Ca₄Mn₂CoSi₂Ge₆ (P2/m) was studied in ML-r²SCAN, where its plasma frequency equals 2.33 eV.

BaIrP (Cmce) was studied in ML-r²SCAN, where its plasma frequency equals 1.93 eV.

Ru2TaSn (I4/mmm) was studied in ML-r²SCAN, where its plasma frequency equals 3.96 eV.

Within ML-r²SCAN, YSrIn₆ (P4/mmm) is found to have a plasma frequency of 6.04 eV.

Within ML-r²SCAN, RhTi3Te6 (R-3) is found to have a plasma frequency of 2.07 eV.

Al₃ZnCu₁₀Au₁₀ (C2/m) was studied in ML-r²SCAN, where its plasma frequency equals 6.54 eV.

In₅Rh₆As (Immm) was studied in ML-r²SCAN, where its plasma frequency equals 4.08 eV.

Within ML-r2SCAN+rVV10, Cu₂GeSiAs₄ (Fmm2) is found to have a plasma frequency of 3.57 eV.